Estimates, from a fitted model

Columns: ML-estimated lattice constant a [Angstrom]; ML-estimated Debye temperature Θ_D [K]; ML-estimated bulk modulus [GPa]
cubic Pd<sub>3</sub>Sb<sub>4</sub>Ti<sub>3</sub> [I-43d]: 8.87, 290, 119
cubic BiGdRh [F-43m]: 7.20, 190, 97
tetragonal CoO<sub>10</sub>Si<sub>4</sub>Sr [P4/ncc]: 7.90, 460, 89
cubic Ba<sub>3</sub>In<sub>4</sub>Ir<sub>4</sub> [I-43m]: 8.76, 180, 81
tetragonal La<sub>0.9</sub>Pr<sub>0.1</sub>Fe<sub>1.8</sub>As<sub>2</sub> [I4/mmm]: 3.985, 300, 86
Si2Pt [Pa-3]: 5.686, 350, 180
tetragonal GdNiOP [P4/nmm]: 3.881, 310, 109
hexagonal Br<sub>3</sub>KV [P6<sub>3</sub>/mmc]: 7.02, 160, 18.7
K2Pd(IBr2)2 [I4/mmm]: 8.05, 130, 15.5
cubic Li<sub>5.3</sub>PS<sub>4</sub>O<sub>1.25</sub>Cl<sub>1.7</sub> [F-43m]: 9.21, 340, 30.4
Al2Zn3Si3O12 [Ia-3d]: 11.62, 680, 179
hexagonal CuGaGd [P-62m]: 6.66, 270, 77
Bi2Pt3O2 [I213]: 8.26, 140, 113
tetragonal LaCuS<sub>0.56</sub>Se<sub>0.44</sub>O [P4/nmm]: 4.047, 310, 85
tetragonal BaLaO<sub>4</sub>Pt [I4/mmm]: 4.740, 320, 125
cubic AuHo<sub>4</sub>Ni [F-43m]: 10.99, 190, 68
ErLa4Rh6 [P-6m2]: 6.99, 190, 94
cubic S<sub>8</sub>W<sub>2</sub>Zr [P2<sub>1</sub>3]: 10.50, 220, 34.9
hexagonal Pb<sub>0.7</sub>Bi<sub>0.3</sub> [P6<sub>3</sub>/mmc]: 5.653, 100, 40.6
hexagonal Co<sub>3</sub>Cu<sub>9</sub>P<sub>7</sub>Tb<sub>2</sub> [P-6]: 9.74, 360, 132
CaTiGe3O9 [P-6c2]: 7.44, 480, 112
cubic AlAu<sub>2</sub>Cu<sub>3</sub> [Fd-3m]: 7.56, 250, 151
tetragonal Ag<sub>2</sub>CaO<sub>2</sub> [P4/nmm]: 4.341, 260, 88
tetragonal Sb<sub>4</sub>Se<sub>5</sub> [I4/mmm]: 4.152, 190, 41.2